# Estimates from a network trained on simulations for materials that may not exist

ML-r2SCAN meta-GGA run on tetragonal InSiAg2Ir2 (P4/nmm, #129) finished: daylight through a 10 nm film = 26.7 %
ML-DFT (PBEsol) run on KNdAg8Au2 (Pmmm) finished: states at Fermi level = 0.414 per eV per atom